Estimates, from a fitted model

# ML-estimated C_12 [GPa]; ML-estimated thermal conductivity k [W/(m K)]; ML-estimated Debye temperature [kelvins]
Al0.97Zn0.03 = 55 162 440
In2Mn3S12Si3 = 31 1.43 290
Li1.6Ag0.4O = 48 4.23 500
Al0.8Co6.32Si0.792Ge0.088 = 150 19.5 420
ErS2 = 50 2.57 310
ScS2 = 34 4.18 390
AgMn3 (Fm-3m, #225) = 66 15.6 300
CuHfF6 = 9 2.34 260
Cl3GaO9 = 15 2.15 270
Al2BaCs4F12 = 17 0.92 220
Cl7NiTa = 11 1.32 180
Ir0.008Al0.792Co6.32Mo0.88 = 160 20.0 480
As2Ce9Hf3O28Rb2 = 90 2.49 400
Al2Ni = 90 91 490
RuS1.55Se0.4 = 62 13.4 500
GaO = 100 20.1 370